Sr2ZnN2(001)/AgCuS(010) | ML-r²SCAN+rVV10 with HSE06 band edges | valence band discontinuity ΔEv (positive if higher in Sr2ZnN2) 0.55 eV
Ba4Sb2O(101)/Mg2Nb2O7(010) (P-1) | ML-r²SCAN+rVV10 with HSE06 band edges | valence band discontinuity ΔEv (positive if higher in Ba4Sb2O) 4.42 eV
hexagonal MoTe2(0001)/SrTiO3(110) | ML-r²SCAN+rVV10 with HSE06 band edges | valence band discontinuity ΔEv (positive if higher in MoTe2) 2.03 eV
P63cm GdInO3(10-10) on R-3m GaGeTe(0001) | ML-r²SCAN+rVV10 with HSE06 band edges (remark: 4f levels left out) | valence band discontinuity ΔEv (positive if higher in GdInO3) -1.51 eV
PbS(111)/Bi2Te2Se(0001) | ML-r²SCAN+rVV10 with HSE06 band edges | valence band discontinuity ΔEv (positive if higher in PbS) 1.09 eV
Ta3N5(110)/tetragonal MgMoO4(001) | ML-r²SCAN+rVV10 with HSE06 band edges | valence band discontinuity ΔEv (positive if higher in Ta3N5) 2.71 eV
Li2ZrF6(10-10)/SrN6(011) | ML-r²SCAN+rVV10 with HSE06 band edges | valence band discontinuity ΔEv (positive if higher in Li2ZrF6) -3.95 eV
Fm-3m NaCl(110) on Pm-3m ScF3(100) | ML-r²SCAN+rVV10 with HSE06 band edges | valence band discontinuity ΔEv (positive if higher in NaCl) 2.73 eV
ErNiSb(110)/hexagonal MoS2(0001) | ML-r²SCAN+rVV10 with HSE06 band edges (remark: 4f levels left out) | valence band discontinuity ΔEv (positive if higher in ErNiSb) 0.87 eV
LaOBr(001)/Sb2S3(101) | ML-r²SCAN+rVV10 with HSE06 band edges | valence band discontinuity ΔEv (positive if higher in LaOBr) -1.57 eV
RbLaS2(0001)/Na2HgO2(001), lattice match 3 | ML-r²SCAN+rVV10 with HSE06 band edges | valence band discontinuity ΔEv (positive if higher in RbLaS2) 1.31 eV
Li2S(111)/ScPdSb(110) | ML-r²SCAN+rVV10 with HSE06 band edges | valence band discontinuity ΔEv (positive if higher in Li2S) -3.02 eV
LiOH(001)/AgScSe2(10-10), lattice match 3 | ML-r²SCAN+rVV10 with HSE06 band edges | valence band discontinuity ΔEv (positive if higher in LiOH) -0.82 eV
PbTi3O7(100)/AlP(110) | ML-r²SCAN+rVV10 with HSE06 band edges | valence band discontinuity ΔEv (positive if higher in PbTi3O7) -1.03 eV
Rb2SnCl6(111)/BaO2(110) | ML-r²SCAN+rVV10 with HSE06 band edges | valence band discontinuity ΔEv (positive if higher in Rb2SnCl6) -2.48 eV
BaO2(001)/Sb2Te3(0001) | ML-r²SCAN+rVV10 with HSE06 band edges | valence band discontinuity ΔEv (positive if higher in BaO2) -1.02 eV